# Estimates from a network trained on simulations for real and hypothetical materials

Compound; Space group; System; Method; Remark; Result
delafossite PtCoO2(0001) on orthorhombic SrZrO3(010); -; -; ML-r2SCAN+rVV10 with HSE06 band edges; this method failed a lab check; n-type Schottky barrier height 2.48 eV
monoclinic Pt5Se4(001) grown on hexagonal Ru(10-11), coincidence cell 4; -; -; ML-r2SCAN+rVV10; this method failed a lab check; ideal work of separation 2.79 J/m2
FeZn3; P63/mmc; (0001) surface plane; ML-DFT-r2SCAN; -; E_vac − EF 4.56 eV
DyMn2Cd3; P6/mmm; -; ML-DFT-r2SCAN; -; formation energy from the elements -0.10 eV per atom
TiCrGaC; C2/m; (20-1) surface plane; ML-DFT-r2SCAN; -; γ_surf 1.94 J/m2
NbPd2Zn3; P4/mmm; -; ML-DFT-r2SCAN; -; ωp 5.03 eV
ScMgAl; Imma; -; ML-DFT-r2SCAN; -; estimated bandgap energy 0.00 eV
amorphous Ge–Sb–S (24 at.% Ge, 36 at.% Sb and 40 at.% S); -; -; ML-r2SCAN+rVV10; a learned potential made the glass; Young's modulus 29.1 GPa